Surrogate-model predictions

With ML-predicted r²SCAN+rVV10, we obtain for Ga₂AsP(100) [zincblende (110)] on a PrScO₃(100) substrate an ideal work of separation of 1.41 J/m2.

With ML-predicted r²SCAN+rVV10, we obtain for V₅Si₃(110) on a Ti₂AlC(0001) substrate an ideal work of separation of 4.25 J/m2.

With ML-predicted r²SCAN+rVV10, we obtain for R-3m HgIn(10-14) on P4/nmm LiOH(001) (remark: this method failed a lab check: work of separation) an ideal work of separation of 0.3 J/m2.

Calculations on Ta₅N₆(0001) on a HfSi₂(010) substrate with ML-predicted r²SCAN+rVV10 yield an ideal work of separation of 3.1 J/m2.

With ML-predicted r²SCAN+rVV10, we obtain for Pm-3n Nb3Pt(110) on Cmc21 BaMgF4(010) (remark: this method failed a lab check: work of separation) an ideal work of separation of 1.15 J/m2.

With ML-predicted r²SCAN+rVV10, we obtain for Pm-3m AuZn(110) on Im-3m Nb(110) an ideal work of separation of 3.52 J/m2.

With ML-predicted r²SCAN+rVV10, we obtain for Mo₃B₂(110) on a SrGa₄(101) substrate an ideal work of separation of 3.62 J/m2.

With ML-predicted r²SCAN+rVV10, we obtain for Er(0001) on a Pt₂Te₃(0001) substrate an ideal work of separation of 2.26 J/m2.

With ML-predicted r²SCAN+rVV10, we obtain for ThSe(100) on a ZrIr₃(100) substrate an ideal work of separation of 3.63 J/m2.

With ML-predicted r²SCAN+rVV10, we obtain for P6/mmm YB2(10-11) on P63/mmc Nb2GaC(0001) an ideal work of separation of 3.74 J/m2.

Calculations on LaRh₂(100) on a RbF(100) substrate with ML-predicted r²SCAN+rVV10 (remark: this method failed a lab check: work of separation) yield an ideal work of separation of 0.64 J/m2.

Calculations on Y₂C(0001) on a GaF₃(112̄0) substrate with ML-predicted r²SCAN+rVV10 (remark: this method failed a lab check: work of separation) yield an ideal work of separation of 3.7 J/m2.

Calculations on ZnAl₂S₄(100) on a Ca₃BiN(110) substrate with ML-predicted r²SCAN+rVV10 yield an ideal work of separation of 0.8 J/m2.

With ML-predicted r²SCAN+rVV10, we obtain for Zr₅Si₃(101̄1) on a RuB₂(100) substrate an ideal work of separation of 4.24 J/m2.

With ML-predicted r²SCAN+rVV10, we obtain for Cu₂ZnGeSe₄(101) on a B₆As(0001) substrate an ideal work of separation of 2.16 J/m2.

With ML-predicted r²SCAN+rVV10, we obtain for ScB₁₂(100) on a FePt(001) substrate an ideal work of separation of 5.13 J/m2.

With ML-predicted r²SCAN+rVV10, we obtain for bcc W(110) on a MgAl₂Se₄(0001) substrate (remark: this method failed a lab check: work of separation) an ideal work of separation of 0.69 J/m2.

Calculations on AcH₂(111) on a TaSb₂(201̄) substrate with ML-predicted r²SCAN+rVV10 yield an ideal work of separation of 1.58 J/m2.

With ML-predicted r²SCAN+rVV10, we obtain for YPt₂(111) on a TaSi₂(0001) substrate an ideal work of separation of 3.95 J/m2.

Calculations on HoHg(100) on a Na₃OCl(100) substrate with ML-predicted r²SCAN+rVV10 (remark: this method failed a lab check: work of separation) yield an ideal work of separation of 2.02 J/m2.

Calculations on Fm-3m ScS(100) on I41/a SrWO4(001) with ML-predicted r²SCAN+rVV10 (remark: this method failed a lab check: work of separation) yield an ideal work of separation of 1.21 J/m2.

Calculations on R-3m As(0001) on Pna21 MgGeN2(100) with ML-predicted r²SCAN+rVV10 (remark: this method failed a lab check: work of separation) yield an ideal work of separation of 0.91 J/m2.

With ML-predicted r²SCAN+rVV10, we obtain for HfGe₂(010) on a SrTa₂O₆(100) substrate (remark: this method failed a lab check: work of separation) an ideal work of separation of 1.37 J/m2.

With ML-predicted r²SCAN+rVV10, we obtain for YGa₂(0001) on a Na₂S(111) substrate (remark: this method failed a lab check: work of separation) an ideal work of separation of 0.57 J/m2.